Machine-learning estimates for possibly hypothetical materials (not calculations).

With ML-DFT-r2SCAN, we obtain for the manganese palladium oxide MnPd<sub>2</sub>O<sub>6</sub> (No. 58) an electronic permittivity by r2SCAN of 14.9.